Values estimated by a neural network for known or invented materials (not calculations):

orthorhombic CrPS3 (space group Pnma, no. 62) by ML-r2SCAN+rVV10 => predicted band gap volume deformation potential 0.16 eV
SrAl2S6 (space group Cmce) by ML-r2SCAN meta-GGA => predicted band gap volume deformation potential 1.01 eV
monoclinic V3BiO8 (space group Cm, no. 8) by ML-r2SCAN+U => predicted band gap volume deformation potential 1.87 eV
orthorhombic SnMgLaN3O3 (space group Ama2, no. 40) by ML-r2SCAN meta-GGA => predicted band gap volume deformation potential 1.69 eV
monoclinic Pb2Mn3Cs3O10 (space group P2_1, no. 4) by ML-r2SCAN+U => predicted band gap volume deformation potential -0.19 eV
orthorhombic Ti3O3F6·H2O (space group Cmm2, no. 35) by ML-r2SCAN meta-GGA => predicted band gap volume deformation potential -0.56 eV
K12Mg4CoTe3O20 (space group P-1) by ML-r2SCAN+U => predicted band gap volume deformation potential -2.63 eV
orthorhombic SnTi2O6 (space group Ibam, no. 72) by ML-r2SCAN meta-GGA => predicted band gap volume deformation potential -2.41 eV
monoclinic Al4Ti4Hf2Sr3O20 (space group Cm, no. 8) by ML-r2SCAN meta-GGA => predicted band gap volume deformation potential 1.65 eV
triclinic Sn2CrLa6Se14 (space group P1, no. 1) by ML-r2SCAN meta-GGA => predicted band gap volume deformation potential 0.64 eV
monoclinic Sn2Fe2TaSb2O14 (space group Cc, no. 9) by ML-r2SCAN+U => predicted band gap volume deformation potential -1.00 eV
orthorhombic MoP4O12 (space group Pmma, no. 51) by ML-r2SCAN+U => predicted band gap volume deformation potential -0.26 eV
Ba6ScAg3Bi2Se12 (space group P2/m) by ML-r2SCAN meta-GGA => predicted band gap volume deformation potential 0.64 eV
tetragonal VMg4S5 (space group I4/m, no. 87) by ML-r2SCAN+rVV10 => predicted band gap volume deformation potential 1.20 eV
tetragonal Sr2GeSe2S2 (space group I-4, no. 82) by ML-r2SCAN+rVV10 => predicted band gap volume deformation potential 1.73 eV
orthorhombic InMg2BaO4F (space group Pma2, no. 28) by ML-r2SCAN meta-GGA => predicted band gap volume deformation potential -4.73 eV
cubic In4Cu3PrO12 (space group Im-3, no. 204) by ML-r2SCAN+U (remark: 4f levels left out) => predicted band gap volume deformation potential -1.11 eV
triclinic NiV2As2O10H2 (space group P-1, no. 2) by ML-r2SCAN+U => predicted band gap volume deformation potential 1.21 eV
monoclinic As2MgS5 (space group Cm, no. 8) by ML-r2SCAN+rVV10 => predicted band gap volume deformation potential 1.02 eV
triclinic AuCuGeSe3 (space group P-1, no. 2) by ML-r2SCAN+rVV10 => predicted band gap volume deformation potential 1.87 eV
rhombohedral PrLiSe2 (space group R-3m, no. 166) by ML-r2SCAN+rVV10 (remark: 4f levels left out) => predicted band gap volume deformation potential 3.92 eV
As2O2(CO3) (space group Cm) by ML-r2SCAN+rVV10 => predicted band gap volume deformation potential 1.28 eV
C14H15FO3S (space group P-1) by ML-r2SCAN+rVV10 => predicted band gap volume deformation potential 1.12 eV
monoclinic MoNiO4 (space group C2/m, no. 12) by ML-r2SCAN+U => predicted band gap volume deformation potential 1.82 eV
monoclinic TiNiY2O6 (space group P2_1/c, no. 14) by ML-r2SCAN+U => predicted band gap volume deformation potential 1.15 eV
orthorhombic WIn9Rb7O17 (space group Ima2, no. 46) by ML-r2SCAN meta-GGA => predicted band gap volume deformation potential -2.32 eV
orthorhombic SnCaO3 (space group Cmcm, no. 63) by ML-r2SCAN meta-GGA => predicted band gap volume deformation potential -8.59 eV
cubic Mn4Mg3CaO12 (space group Im-3, no. 204) by ML-r2SCAN+U => predicted band gap volume deformation potential -5.03 eV
triclinic Mg2Na2O3 (space group P-1, no. 2) by ML-r2SCAN meta-GGA => predicted band gap volume deformation potential -4.61 eV
orthorhombic CaSi2Sn3Br12 (space group C222, no. 21) by ML-r2SCAN+rVV10 => predicted band gap volume deformation potential 1.99 eV
monoclinic ordered Hg0.5Cd0.5S (space group P2_1/m, no. 11) by ML-r2SCAN+rVV10 => predicted band gap volume deformation potential -0.81 eV